In place of calculations or measurements, all entries below give a machine-learned model's estimate of what the named method would yield. Some random noise has been added.

If you need the work of separation (relaxed, with the impurity staying on whichever surface gives the lower energy) for Nb(110) on delafossite-type PtCoO2(01-12) with 9.4e14 atoms/cm² of O where the two meet (remark: this method has passed no lab check, and failed one on pairs that react), ML-estimated r2SCAN+rVV10 gives 2.1 J/m2.
For reference, the ML-estimated r2SCAN+rVV10 relaxed separation work for a film of Co(0001) on Pt-ended PtCoO2(0001) (delafossite structure) with Cl impurities at 1.0e15 cm⁻² at the interface (remark: this method has passed no lab check, and failed one on pairs that react) is 1.8 J/m2.
The table lists the ML-estimated r2SCAN+rVV10 separation energy per unit area (after relaxation, impurity kept on the side that minimizes the energy) for the Cu(111)/NaTaO3(010) (orthorhombic perovskite structure) stack with 6.7 atoms of B per square nanometre between the layers (remark: this method failed a lab check: a work of adhesion's change between two substrates) as 0.8 J/m².
Our ML-estimated r2SCAN+rVV10 estimate of the work of separation for the Rh(111)/FeSi-type CoSi(001) boundary decorated with 8.4 O atoms per square nanometre (remark: this method has passed no lab check, and failed one on pairs that react) is about 1.96 J/m².
Density functional theory with ML-estimated r2SCAN+rVV10 puts the relaxed interfacial work of separation for In(101) bonded to B-ended VB2(0001) (aluminium diboride structure) with an amount of P equivalent to 0.86 ML in between (remark: this method has passed no lab check, and failed one on pairs that react) at 1.10 J/m².
For the Cu(111)/MoSi-ended A15-type Mo3Si(001) interface with F at a coverage of 0.41 ML (remark: this method has passed no lab check, and failed one on pairs that react), we find the ML-estimated r2SCAN+rVV10 interfacial work of separation (both surfaces relaxed, impurity retained by the one that binds it more strongly) to be 1.0 J/m2.
Using ML-estimated r2SCAN, we find that the relaxed film-substrate work of separation for Rh(111) deposited over Cr at an areal density of 11.8 nm^-2 on Ni2B(101) (CuAl2 structure) (remark: not checked against measurements) is 4.20 J/m².
The ML-estimated r2SCAN relaxed film-substrate work of separation for Bi(0001) on V-ended aluminium diboride-type VB2(0001) with N at a coverage of 2.43 ML trapped beneath the film (remark: not checked against measurements) is 0.1 J/m2.
System: Co(0001)/Y2SiO5(-111) (X2 oxyorthosilicate structure) with B at a coverage of 0.62 ML between film and substrate (remark: not checked against measurements); functional: ML-estimated r2SCAN; interfacial work of separation: about 1.53 J/m².
Using ML-estimated r2SCAN+rVV10, we find that the separation energy per unit area (after relaxation, impurity kept on the side that minimizes the energy) for the Ni(111)/WO3(010) (monoclinic tungsten trioxide structure) junction incorporating 8.1e14 F atoms per square centimetre (remark: this method failed a lab check: a work of adhesion's change between two substrates) is 0.8 J/m².
Using ML-estimated r2SCAN+rVV10, we find that the work of separation after relaxation for the Co(0001)-on-wolframite-type MgWO4(010) interface carrying Cl at an areal density of 14.5 nm^-2 (remark: this method failed a lab check: a work of adhesion's change between two substrates) is 0.2 J/m2.
The ML-estimated r2SCAN+rVV10 value of the relaxed work of separation (impurity left on the energetically preferred surface) for the Bi(0001)/Sc-ended aluminium diboride-type ScB2(0001) stack with S at an areal density of 13.5 nm^-2 between the layers (remark: this method has passed no lab check, and failed one on pairs that react) is about 0.35 J/m2.
For Pt(111) bonded to B-ended aluminium diboride-type TiB2(0001) with 0.56 ML of H in between (remark: this method has passed no lab check, and failed one on pairs that react), we find the ML-estimated r2SCAN+rVV10 work of separation after relaxation to be 1.62 J/m2.
System: In(101)/BaF2(111) (fluorite structure) with S impurities at 7.6e14 cm⁻² between film and substrate (remark: not checked against measurements); functional: ML-estimated r2SCAN; film-substrate work of separation (including relaxation, with the impurity remaining on the surface where it is more stable): 0.3 J/m2.
In the ML-estimated r2SCAN description of a layer of W(110) on a substrate of N-ended ε-TaN-type TaN(11-21) with C at an areal density of 10.7 nm^-2 sandwiched between them (remark: not checked against measurements), the relaxed work of separation (cost per unit area of detaching the film, with the impurity on the more favourable face) is 2.5 J/m2.
